Ge3P4 (P-43m), O(P) center by ML-DFT-HSE06 (remark: further charges may be stable) → charge-state transition level (+/0) under the CBM 0.41 eV
MgBe4Te5 (R3m), Te(Be) center by ML-DFT-HSE06 (remark: further charges may be stable) → charge-state transition level (+/0) under the CBM 2.03 eV
lead(II) oxide (PbO) (P4/nmm), Ge(Pb) center by ML-r2SCAN+rVV10 with HSE06 band edges (remark: further charges may be stable) → charge-state transition level (+/0) under the CBM 1.35 eV
α-BaHf(PO4)2, N(O) center by ML-DFT-HSE06 (remark: further charges may be stable) → charge-state transition level (+/0) under the CBM 5.52 eV
RuP3 (P-1), S(P) center by ML-r2SCAN with HSE06 band edges (remark: further charges may be stable) → charge-state transition level (+/0) under the CBM 0.09 eV
SrCd11Zn4S16 (I-42m), S on Cd's site by ML-r2SCAN with HSE06 band edges (remark: further charges may be stable) → charge-state transition level (+/0) under the CBM 1.62 eV
Ba3Y2O6 (I4/mmm), Hf(Y) center by ML-r2SCAN with HSE06 band edges (remark: further charges may be stable) → charge-state transition level (+/0) under the CBM 0.19 eV
BaSi2O2N2 (Pbcn), As(Si) center by ML-DFT-HSE06 (remark: further charges may be stable) → charge-state transition level (+/0) under the CBM 1.01 eV
PdSeO4 (C2/c), N on O's site by ML-r2SCAN with HSE06 band edges (remark: further charges may be stable) → charge-state transition level (+/0) under the CBM 2.72 eV
CuGaTeS (Cc), Mg(Cu) center by ML-DFT-HSE06 (remark: further charges may be stable) → charge-state transition level (+/0) under the CBM 0.00 eV
Sr6CaBi3B3PtO18 (R-3m), Cl(O) center by ML-r2SCAN with HSE06 band edges (remark: further charges may be stable) → charge-state transition level (+/0) under the CBM 1.34 eV
KBi2CuS4 (Cmc21), Pb(Bi) center by ML-r2SCAN with HSE06 band edges (remark: further charges may be stable) → charge-state transition level (+/0) under the CBM 1.21 eV
RaAl4O7 (Pnma), V(Ra) center by ML-r2SCAN with HSE06 band edges (remark: further charges may be stable) → charge-state transition level (+/0) under the CBM 5.16 eV
Cu2HgSiTe3Se (Cm), Mg(Cu) center by ML-DD-RSH-CAM (remark: further charges may be stable) → charge-state transition level (+/0) under the CBM 0.00 eV
yttrium fluoride (YF3) (P4/nmm), F(i) center by ML-r2SCAN with HSE06 band edges (remark: further charges may be stable) → charge-state transition level (+/0) under the CBM 8.39 eV
Ti2Ir2BiAs (Pm), Mo(As) center by ML-DD-RSH-CAM (remark: further charges may be stable) → charge-state transition level (+/0) under the CBM 0.72 eV